Fe (110) coating on ZrSiO$_{4}$ (100) by ML-r2SCAN+rVV10 (remark: this method failed a lab check) -> interfacial cleavage energy 1.28 J m⁻²
non-crystalline Se$_{0.61}$Sb$_{0.18}$Ga$_{0.15}$Si$_{0.06}$ by an ML model of a learned potential -> mass density 4.68 g cm⁻³
Ni contact to 6H-SiC (0001) by ML-DFT (r2SCAN) -> energy per unit interface area 1.02 J m⁻²
(001)-oriented MgAu$_{5}$Ga surface in #123 by ML-DFT (r2SCAN) -> workfunction 4.64 eV
NbPd3 on Ga2AsSb(001) by ML-DFT (r2SCAN) -> energy per unit interface area 0.29 J m⁻²
Li$_{4}$Al$_{6}$Cu$_{8}$Ge$_{3}$As$_{6}$P$_{3}$ in #166 by ML-DFT (r2SCAN) -> free-carrier plasma frequency 2.77 eV
NdCd (110) deposited on LaNbO$_{4}$ (110) by ML-r2SCAN+rVV10 (remark: this method failed a lab check) -> work of separation (WoS) 1.22 J m⁻²
non-crystalline GaYO$_{x}$ (Ga:Y = 84:16) by ML-r2SCAN+rVV10 (remark: a learned potential made the glass) -> Young's modulus 114 GPa
Be4Pa2O9 in P-3c1 by ML-r2SCAN, quasi-harmonic to first order -> r2SCAN-calculated average linear thermal expansivity at T = 300 K 5.7 ppm/°C
Sb (01$\bar{1}$2)/monolayer SnSe contact by ML-r2SCAN+rVV10 with HSE06 band edges (remark: this method failed a lab check) -> Schottky barrier Φ$_{n}$ 0.85 eV
non-crystalline Se$_{0.51}$S$_{0.2}$As$_{0.18}$Sb$_{0.11}$ by ML-r2SCAN+D3 (remark: a learned potential made the glass) -> formation energy -0.04 eV atom⁻¹
(112)-oriented V$_{5}$RuSi$_{2}$ surface in #115 by ML-DFT (r2SCAN) -> surface energy per unit area 2.77 J m⁻²